# A fitted model's guesses for known or invented materials

ML-r2SCAN gives Ga and Al on each other's sites in MnAl2GaCu5Si (space group P4mm) (charge: 0) a formation energy of a close antisite pair of -0.06 eV.
ML-r2SCAN+rVV10 gives a single F ↔ S site swap in RuPS3F (space group P21/c) (charge: 0) a formation energy of a close antisite pair of 2.01 eV.
ML-r2SCAN predicts that Pt and Bi on each other's sites in PdPtHg2Bi2 (space group P-1) (charge: 0) has a formation energy of a close antisite pair of 1.63 eV.
ML-r2SCAN+U gives a single Zn ↔ Mn site swap in tetragonal spinel zinc manganese oxide (charge: 0) a formation energy of a close antisite pair of 0.93 eV.